Values estimated by a neural network (not first-principles results):

1. BiIn2O5 in C2/c: ML-r2SCAN (remark: without LO-TO splitting) highest optical phonon frequency at Γ 627 1/cm
2. tetragonal Na<sub>2</sub>Gd<sub>3</sub>PMo<sub>4</sub>O<sub>20</sub> in I-4, No. 82: ML-r2SCAN (remark: without LO-TO splitting) highest optical phonon frequency at Γ 1012 1/cm
3. orthorhombic Cs<sub>9</sub>Ti<sub>2</sub>Sb<sub>3</sub>P<sub>6</sub>O<sub>18</sub>F<sub>22</sub> in Pmm2, No. 25: ML-r2SCAN (remark: without LO-TO splitting) highest optical phonon frequency at Γ 1230 1/cm
4. orthorhombic YScAl<sub>14</sub>N<sub>16</sub> in P2<sub>1</sub>2<sub>1</sub>2<sub>1</sub>, No. 19: ML-r2SCAN (remark: without LO-TO splitting) highest optical phonon frequency at Γ 860 1/cm
5. triclinic Sr<sub>3</sub>LaGaWN<sub>6</sub> in P1, No. 1: ML-r2SCAN (remark: without LO-TO splitting) highest optical phonon frequency at Γ 867 1/cm
6. rhombohedral Na<sub>6</sub>Mg<sub>8</sub>Ag<sub>2</sub>Se<sub>9</sub>O<sub>3</sub> in R3, No. 146: ML-r2SCAN (remark: without LO-TO splitting) highest optical phonon frequency at Γ 541 1/cm
7. orthorhombic Zr<sub>2</sub>HfN<sub>4</sub> in Pbcm, No. 57: ML-HSE06 (remark: without LO-TO splitting) highest optical phonon frequency at Γ 770 1/cm
8. rhombohedral KNaPrVO<sub>5</sub> in R3, No. 146: ML-r2SCAN (remark: without LO-TO splitting) highest optical phonon frequency at Γ 857 1/cm
9. cubic MgRuSb in F-43m, No. 216: ML-r2SCAN (remark: without LO-TO splitting) highest optical phonon frequency at Γ 255 1/cm
10. rhombohedral TlBiSe<sub>2</sub> (thallium bismuth diselenide) in R-3m, No. 166: ML-r²SCAN+rVV10 (remark: without LO-TO splitting) highest optical phonon frequency at Γ 149 1/cm
11. monoclinic LiNi<sub>3</sub>O<sub>6</sub> in C2/m, No. 12: ML-r²SCAN+U (remark: without LO-TO splitting) highest optical phonon frequency at Γ 659 1/cm
12. monoclinic Ca<sub>2</sub>Tm<sub>2</sub>Cu<sub>5</sub>O<sub>10</sub> in P2<sub>1</sub>/c, No. 14: ML-r²SCAN+U (remark: without LO-TO splitting) highest optical phonon frequency at Γ 657 1/cm
13. tetragonal IrIn<sub>3</sub> in P4<sub>2</sub>/mnm, No. 136: ML-r2SCAN (remark: without LO-TO splitting) highest optical phonon frequency at Γ 227 1/cm
14. monoclinic Bi<sub>3</sub>FeW<sub>2</sub>O<sub>12</sub> in C2/c, No. 15: ML-r²SCAN+U (remark: without LO-TO splitting) highest optical phonon frequency at Γ 903 1/cm
15. rhombohedral CsCeTe<sub>2</sub> in R-3m, No. 166: ML-r²SCAN+rVV10 (remark: without LO-TO splitting) highest optical phonon frequency at Γ 137 1/cm
16. monoclinic Cu<sub>2</sub>CdSnO<sub>3</sub>S in Cm, No. 8: ML-r²SCAN+rVV10 (remark: without LO-TO splitting) highest optical phonon frequency at Γ 605 1/cm
17. orthorhombic Co<sub>13</sub>Pt<sub>3</sub> in Pmm2, No. 25: ML-r2SCAN (remark: without LO-TO splitting) highest optical phonon frequency at Γ 291 1/cm
18. Nd2B5As3O15 in C2/m: ML-r2SCAN (remark: without LO-TO splitting) highest optical phonon frequency at Γ 1484 1/cm
19. monoclinic Na<sub>2</sub>Cr<sub>2</sub>O<sub>7</sub> (sodium dichromate(VI)) in P2/m, No. 10: ML-r2SCAN (remark: without LO-TO splitting) highest optical phonon frequency at Γ 1053 1/cm
20. LaHfTa3O11 in C2: ML-r2SCAN (remark: without LO-TO splitting) highest optical phonon frequency at Γ 878 1/cm
21. KHoCdSe3 in P-1: ML-r²SCAN+rVV10 (remark: without LO-TO splitting) highest optical phonon frequency at Γ 207 1/cm
22. trigonal CaTiSeO<sub>6</sub> in P-31c, No. 163: ML-r2SCAN (remark: without LO-TO splitting) highest optical phonon frequency at Γ 731 1/cm
23. tetragonal Hf<sub>2</sub>Mn<sub>2</sub>Al<sub>2</sub>Ga<sub>3</sub>Ir<sub>3</sub> in P4/mmm, No. 123: ML-r2SCAN (remark: without LO-TO splitting) highest optical phonon frequency at Γ 339 1/cm
24. orthorhombic Ba<sub>2</sub>MgP<sub>2</sub> in Ibam, No. 72: ML-r²SCAN+rVV10 (remark: without LO-TO splitting) highest optical phonon frequency at Γ 327 1/cm
25. tetragonal BaHg<sub>3</sub>Ti<sub>4</sub>Se<sub>12</sub> in P-42m, No. 111: ML-r²SCANh (remark: without LO-TO splitting) highest optical phonon frequency at Γ 333 1/cm
26. KLaSiAs8S7 in P-1: ML-r²SCAN+rVV10 (remark: without LO-TO splitting) highest optical phonon frequency at Γ 519 1/cm
27. orthorhombic SiGeIr<sub>2</sub> in Pbcn, No. 60: ML-r2SCAN (remark: without LO-TO splitting) highest optical phonon frequency at Γ 422 1/cm
28. orthorhombic Cu<sub>2</sub>GeTe<sub>2</sub>Au<sub>2</sub>Se<sub>3</sub> in Pnma, No. 62: ML-r²SCAN+rVV10 (remark: without LO-TO splitting) highest optical phonon frequency at Γ 264 1/cm
29. orthorhombic AcInGaN<sub>3</sub> in Fdd2, No. 43: ML-r²SCANh (remark: without LO-TO splitting) highest optical phonon frequency at Γ 683 1/cm
30. tetragonal CaFeCrO<sub>4</sub> in P4<sub>1</sub>22, No. 91: ML-r²SCAN+U (remark: without LO-TO splitting) highest optical phonon frequency at Γ 698 1/cm
31. monoclinic SrLuAlO<sub>4</sub> in P2<sub>1</sub>/m, No. 11: ML-r2SCAN (remark: without LO-TO splitting) highest optical phonon frequency at Γ 809 1/cm
32. Li4FeAgP4O14 in C2/c: ML-r²SCANh (remark: without LO-TO splitting) highest optical phonon frequency at Γ 1222 1/cm